sodium tantalate/potassium niobate interface, (001) orientation, at the in-plane lattice constant of SrTiO<sub>3</sub>
functional: an ML model of a dielectric-dependent hybrid+SOC
remark: this method failed a lab check
valence band offset (NaTaO<sub>3</sub> relative to KNbO<sub>3</sub>): -0.31 eV

Ca4Sn3O10 [Cmce], Ca migration by the vacancy mechanism, charge: 2, path: the easiest
functional: ML-HSE06 on a learned potential's paths
E<sub>mig</sub>: 1.22 eV

SrZrF6 [Cmme], F vacancy
functional: ML-DD-RSH-CAM
remark: further charges may be stable
transition level ε(+/0) measured from the VBM: 8.97 eV

LiCuC2O4 [P21]
functional: ML-r²SCANh
remark: without LO-TO splitting
highest Γ-point phonon frequency: 1799 cm⁻¹

ZnGa2SnN4 [P-421c], (101) surface
functional: ML-r2SCAN
E<sub>vac</sub> − E<sub>VBM</sub>: 5.54 eV

Se [#229], single lanthanum impurity atom
functional: ML-r2SCAN
enthalpy of solution from the pure element: -4.15 eV

C<sub>10</sub>H<sub>26</sub>Co<sub>3</sub>N<sub>4</sub>O<sub>20</sub>P<sub>4</sub> [#2]
functional: ML-r²SCAN+U
hole effective mass: 20.7 m0

BaSb gate on zirconia, interfacial oxygen 4.5 nm⁻²
functional: ML-r2SCAN
remark: a learned potential made the glass; this method failed a lab check
eWF: 4.00 eV

Pb<sub>0.5</sub>Ba<sub>0.5</sub>HfO<sub>3</sub>/barium titanate interface, (001) orientation, at the in-plane lattice constant of SrTiO<sub>3</sub>
functional: an ML model of a dielectric-dependent hybrid+SOC
remark: this method failed a lab check
conduction band offset (BaTiO<sub>3</sub> relative to Ba<sub>0.5</sub>Pb<sub>0.5</sub>HfO<sub>3</sub>): -0.90 eV

crystalline MoNbN<sub>2</sub> gate on alumina
functional: ML-r2SCAN
remark: a learned potential made the glass
unrelaxed W<sub>ad</sub>: 1.61 J/m²

cubic antiperovskite Ca<sub>3</sub>OSi, interstitial O (O<sub>i</sub>) diffusion, ion charge: -2, path: the easiest
functional: ML-r²SCAN on a learned potential's paths
E<sub>mig</sub>: 0.58 eV

silver(001)/potassium bromide (110) (rock salt type) interface
functional: ML-r²SCAN+rVV10 with HSE06 band edges
n-SBH: 2.16 eV